Machine-learning estimates for real and hypothetical materials (not simulated directly).

| Formula | Symmetry | Case | Method | Remark | Result |
|---|---|---|---|---|---|
| (010) Gd₁₅Cu₁₆SbO₄₈ surface | No. 8 | - | ML-r²SCAN | - | γ_surf 1.4 J/m² |
| (001) TlBiCuCl₆ surface | No. 5 | from the bulk band edges | ML-r²SCAN+U+rVV10 | - | ionisation energy 6.7 eV |
| Hf-Mg-La-O glass (cation ratio Hf:Mg:La = 83:15:2) | - | - | ML-r²SCAN | a learned potential made the glass | zero-frequency dielectric constant 19 |
| tin gallium zirconium oxide glass (Sn₀.₄Ga₀.₃₈Zr₀.₂₂O₁.₈₁) | - | - | ML-r²SCAN | a learned potential made the glass | zero-frequency dielectric constant 15 |